A fitted model's guesses for real and hypothetical materials (not calculations).

Calculations on FeTm2Si2 [C222, orthorhombic] with ML-r2SCAN meta-GGA (remark: 4f moments left out) yield a lead of parallel spins over the best other order of -60 meV per magnetic atom. With ML-r2SCAN meta-GGA, we obtain for Pd$_{12}$Mg$_{3}$Te [P4/mmm] a states at Fermi level of 0.9 per eV per atom. Calculations on LuRuGa2 [Pnma] with ML-r2SCAN meta-GGA yield a permittivity at 633 nm (ε2) of 22. With ML-r2SCAN+rVV10 shifted to the HSE06 gap, we obtain for Ni(C$_{2}$H$_{4}$)$_{3}$(CO$_{3}$)$_{2}$ [P-3c1] a refractive index at 589 nm of 1.6. With ML-r2SCAN meta-GGA, we obtain for Sc2TiS [R3m] a permittivity at 633 nm (ε1) of 1. With ML-r2SCAN meta-GGA, we obtain for Ni6GaZn5 [P2/m] a cohesive energy of 3.5 eV/atom. With ML-r2SCAN meta-GGA, we obtain for RhTa$_{4}$Ag [C2/m] a lowest plasma frequency of 3.3 eV. With ML-r2SCAN+rVV10 and r2SCAN, we obtain for CaLiSb [P6$_{3}$/mmc] a hole polaron binding of 17 meV.